Estimates, from a fitted model

ML-estimated band-gap energy [eV]:
Rb0.85Na0.15SbSe2: 1.54
Pt3NCl3: 1.44
Bi3NaTe5: 0.18
NdCu3Ni4O12: 0.20
Y2Ge2Se7: 1.64
Cu0.84Fe0.16O: 1.90
Ta2H15N6Br7: 2.89
Ga2Se0.25Te2.75: 1.15
Fe4Nb2Sr3Ge3O15: 1.37
NiVLa2Se6: 0.18
Ag1.9H0.1O: 1.64
AgMg2Al0.95In0.05Te4: 2.37
Tm0.08Gd1.92MoO6: 3.28
Cu2Sc2Ba3Se2N5: 1.00
Bi2O2.9S0.1: 2.85
Sn3AlLiSe8: 1.64